CoF2 (100)/TbTe (100) junction | ML-r2SCAN+rVV10 (remark: this method failed a lab check) | work per unit area to separate the interface into two free surfaces 1.4 J/m²
TiO2 (P21/c), interstitial Ti, in the growth that favours it most | ML-r2SCAN with HSE06 band edges (remark: further charges may be stable) | formation energy (EF = Eg/2) -0.5 eV
amorphous Al55As36Sc9 oxide | ML-DFT-r2SCAN (remark: a learned potential made the glass) | estimated energy gap including band tails 3.8 eV
Cr3Ga3WO12 (Pbca), (001) surface | ML-DFT-r2SCAN | energy of carbon adsorption with the regularized-restored SCAN (r²SCAN) functional 4.1 eV